At the ML-DFT (r2SCAN) level, hydrogen in aluminum at 400 K shows a free energy of segregation to grain boundaries of -0.23 eV.
At the ML-DFT (r2SCAN) level, chlorine in tantalum at 650 K shows a free energy of segregation to grain boundaries of -1.93 eV.
At the ML-DFT (r2SCAN) level, rhenium in tantalum at 500 K shows a free energy of segregation to grain boundaries of -0.16 eV.
According to ML-DFT (r2SCAN), tantalum in tungsten at 550 K has a free energy of segregation to grain boundaries of -0.22 eV.